According to ML-r2SCAN, Li2Ca4Mg3GeO10 [R3m] has an estimated band gap of 3.1 eV.
At the ML-r2SCAN level, Pd2SiSe4 [I4/m] shows an estimated band gap of 0.9 eV.
According to ML-r²SCAN with HSE06 band edges, VAu2/AlSb(110) (remark: this method failed a lab check) has an electron barrier of 1.1 eV.
According to ML-r²SCAN+rVV10, non-crystalline In2O3–HfO2–ZnO–SnO2 (24.2 mol% In2O3, 27.3 mol% HfO2, 26.1 mol% ZnO, 22.4 mol% SnO2) (remark: a learned potential made the glass) has a density of 7.3 g/cm³.
At the ML-r2SCAN level, non-crystalline ZnO–WO3–GeO2 (48 mol% ZnO, 34 mol% WO3, 18 mol% GeO2) (remark: a learned potential made the glass) shows a static dielectric constant of 11.
According to ML-r²SCAN and r²SCAN+rVV10, In2Sc2MgCaTe8 [I-42d] has an electronic permittivity of 7.9.
According to ML-r²SCAN+rVV10, monolayer ZrNCl on Fe(110) has a unrelaxed work of separation of 0.4 J/m².
According to ML-r2SCAN, In4HgAs4Te [R3m] has a formation energy of -0.3 eV per atom.